For comparison, Eu5 I1 O12 Si3 (space group P6<sub>3</sub>/m, no. 176) has an ML-estimated lattice constant c of 8.41 Å.